Machine-learning estimates, not calculations

monoclinic HfO2, substitutional Li on the Hf sublattice beside an Ag atom occupying a Hf site | surrogate HSE06 (remark: shallow levels aren't counted) | charge transition level (+1/0) below the conduction band minimum: 5.16 eV